ML estimates for materials that may not exist

Compound	Symmetry	Case	Theory	Remark	(0/+) charge transition level above the VBM [eV]
MgGeN2	I-42d	Al on Mg's site	ML-HSE06	further charges may be stable	3.94
Ga$_{5}$Ag$_{5}$Po$_{6}$S$_{4}$	I-42d	Po antisite on the Ga site	ML-r²SCAN+rVV10 with HSE06 band edges	further charges may be stable	0.31
SrMg$_{3}$SiN$_{4}$	I4$_{1}$/a	Li dopant on a Sr site	ML-r²SCAN with HSE06 band edges	further charges may be stable	0.17
TaNb$_{3}$O$_{6}$	R-3	Cl dopant on an O site	ML-r²SCAN with HSE06 band edges	further charges may be stable	0.91
SrMg$_{3}$(CO$_{3}$)$_{4}$	R32	F dopant on an O site	ML-r²SCAN with HSE06 band edges	further charges may be stable	3.78
Ti2Ni2AlBi	I-42d	V_Ni	ML-r²SCAN with HSE06 band edges	further charges may be stable	0.36
FrMgSb	Pnma	native Sb interstitial	ML-HSE06	further charges may be stable	0.49
ZnGa2GeN4	I-42m	Eu on Zn's site	ML-r²SCAN with HSE06 band edges	further charges may be stable	1.92